Surrogate-model predictions

crystal	space group	system	functional	remark	result
diamond cubic silicon	-	F$_{\mathrm{i}}$-Ni$_{\mathrm{i}}$ complex	ML-estimated HSE06 hybrid DFT	shallow levels aren't counted	transition level ε(1+/1-) measured from the VBM 0.73 eV
theta-aluminum oxide	-	Fe$_{\mathrm{Al}}$-S$_{\mathrm{O}}$ complex	ML-predicted HSE06 hybrid DFT	shallow levels aren't counted	transition level ε(3+/2+) measured from the VBM 0.49 eV
α-quartz silica	P3$_{2}$21	Cr$_{\mathrm{i}}$-K$_{\mathrm{i}}$ complex	ML-predicted HSE06 hybrid DFT	shallow levels aren't counted	transition level ε(1+/0) measured from the VBM 5.82 eV
β-silicon nitride	P6$_{3}$/m	Ti$_{\mathrm{Si}}$-Na$_{\mathrm{i}}$ complex	ML-predicted HSE06 hybrid DFT	shallow levels aren't counted	transition level ε(1-/2-) measured from the VBM 5.49 eV